Q: What does ML-DFT (r2SCAN) give for ScRhCl6 in R-3m?
A: The hole mass (along c) is 3.8 m_e.